| crystal | space group | theory | result |
|---|---|---|---|
| Cd4TlO4 | I4/m | ML-DFT-r2SCAN | bulk modulus K 85 GPa |
| Au8RhSc3La20N4 | Immm | ML-DFT-r2SCAN | room-temperature resistivity 211 micro-ohm cm |
| PbSnO3 (lead metastannate) | C2/m | ML-r2SCAN+rVV10 | bulk modulus K 59 GPa |
| Al2V3TiGe2 | P-4m2 | ML-DFT-r2SCAN | predicted band gap 0.00 eV |